Estimated by a model fitted to DFT

When Nb3Sn(100) grown on Rb2S(110) is calculated with estimated r2SCAN+rVV10 (remark: this method failed a lab check: work of separation), the interfacial work of separation is 1.15 J/m2.